Approximate values from a learned model for real and hypothetical materials (not simulated directly).

At the ML-DFT-r2SCAN level, CrHf3 on amorphous ZrO2 (remark: a learned potential made the glass) shows a work of separation with slabs frozen at the interface geometry of 4.35 J m-2.
At the ML-r²SCAN+rVV10 level, SrCaMgAsP (Cmc21) shows a r2SCAN-BTE orientationally averaged lattice thermal conductivity at 300 K in the isotopically pure limit of 3.23 W m-1 K-1.
At the ML-r²SCAN+U+rVV10 level, (VO)2(SeO3)2·5H2O (C2/c) shows an average electron effective mass of 13.2 m_0.
At the ML-r²SCAN+rVV10 with HSE06 band edges level, P63/mmc Ti2AlN(10-10) on Pnma SrHfO3(001) (remark: this method failed a lab check) shows an n-type SBH of 1.12 eV.
At the ML-DFT-r2SCAN level, the GdNb7O19 (10-12) surface (P-6c2) shows a surface energy per unit area of 1.05 J m-2.
At the ML-r²SCAN+rVV10 level, BaLaAlTe4 (P21/m) shows an estimated band gap of 0.95 eV.
At the ML-DFT-r2SCAN level, LiCu2PSe4 (Pnma) shows a r2SCAN-BTE orientationally averaged lattice thermal conductivity at 300 K in the isotopically pure limit of 1.56 W m-1 K-1.
At the ML-DFT-r2SCAN level, amorphous aluminum scandium oxynitride (Al0.68Sc0.32O0.965N0.357) (remark: a learned potential made the glass) shows a ΔE_form of -2.71 eV atom⁻¹.
According to ML-DFT-r2SCAN, La2HfSc3AsC5 (P4/mmm) has an orientation-averaged linear expansion coefficient α(300 K) of 8.0 10⁻⁶/K.
According to ML-DFT-r2SCAN, V2FeCoP2 (Pmc21) has an electron-phonon resistivity at 300 K of 148 μΩ-cm.
According to ML-DFT-r2SCAN, the Y2Bi4Mo3O18 (10-1) surface (P1) (from the bulk band edges) has a valence band maximum below the vacuum level of 6.66 eV.
According to ML-DFT-HSE06, the Mg2SnS4 (10-2) surface (P2/m) (from the bulk band edges) has a valence band maximum below the vacuum level of 6.49 eV.
According to ML-r²SCAN+rVV10, Ca3PdN (Pm-3m) has a shear modulus G of 34.8 GPa.
According to ML-DFT-r2SCAN, SrCoNiP2 (I-4m2) has a formation energy of -0.86 eV atom⁻¹.
At the ML-DFT-HSE06 level, MgSc3Te4S2 (P-1) shows an estimated band gap of 0.10 eV.
At the ML-r²SCAN+U+rVV10 level, Cs3MnBr7 (P4/mbm) shows an average electron effective mass of 3.4 m_0.
At the ML-DFT-r2SCAN level, the Sr6GaSi8B7 (10-10) surface (P3m1) shows a surface energy per unit area of 1.09 J m-2.
According to ML-r²SCAN+rVV10, NaTeCN·2H2O (P-1) has a hole effective mass of 1.71 m_0.
According to ML-r²SCAN+rVV10, Y3N2Cl2 (R-3m) has a shear modulus G of 32.0 GPa.
At the ML-DFT-r2SCAN level, a neutral Ca vacancy in Ca2CuGa2 (C2/m) (Ca-rich) shows a defect formation enthalpy ΔH_f of 2.27 eV.
At the ML-r²SCAN with HSE06 band edges level, Mg_{In} in Cu2InAlS4 (I-42m) (remark: further charges may be stable) shows a transition level ε(0/−) measured from the VBM of 0.13 eV.
At the ML-DFT-r2SCAN level, TiNi15Cu14H16 (P4) shows a B_0 of 183 GPa.
According to ML-HSE06 with spin–orbit coupling, the Ge0.84375Si0.15625/Ge0.1875Si0.8125 heterojunction, pseudomorphic on Si0.59375Ge0.40625(001) (remark: this method failed a lab check) has a conduction band offset ΔE_c (positive if lower in Si0.15625Ge0.84375) of -0.43 eV.
According to an ML model of a dielectric-dependent hybrid with spin–orbit coupling, the LaYO3/BaTi0.25Hf0.75O3 heterojunction, pseudomorphic on K0.5Na0.5NbO3(001) (remark: this method failed a lab check) has a conduction band offset ΔE_c (positive if lower in LaYO3) of -2.65 eV.
According to ML-r²SCAN+rVV10 with HSE06 band edges, a NbC (100) contact to 1L-GeSe (remark: this method failed a lab check) has an n-type SBH of 0.49 eV.
According to ML-DFT-r2SCAN, Fe–Zr–Cu–Si metallic glass (69 at.% Fe, 13 at.% Zr, 3 at.% Cu and 15 at.% Si) (remark: a learned potential made the glass; the modulus is about 15% above a fully relaxed glass's) has a Young's modulus E of 136 GPa.
At the ML-r²SCAN with HSE06 band edges level, F on O's site in Na15Al4Ag5O16 (F-43m) (remark: further charges may be stable) shows a transition level ε(+/0) measured from the VBM of 2.25 eV.
At the ML-DFT-r2SCAN level, Ba3Al4In2Te12 (C2/c) (300 K) shows an isotopically pure κ_ph of 0.48 W m-1 K-1.
According to ML-DFT-r2SCAN, CdGeMoO6 (P3) has a r2SCAN-BTE orientationally averaged lattice thermal conductivity at 300 K in the isotopically pure limit of 4.3 W m-1 K-1.
According to ML-r²SCAN on a learned potential's paths, C vacancy diffusion in Zr3GaC (Cmcm) (path: the easiest) has a diffusion barrier of 2.81 eV.
At the ML-DFT-r2SCAN level, Na3InAu3F15 (P21) shows a hole effective mass of 15.3 m_0.
At the ML-DFT-r2SCAN level, the (001) surface of K2CoF4 (I4/mmm) shows a valence band maximum below the vacuum level of 3.21 eV.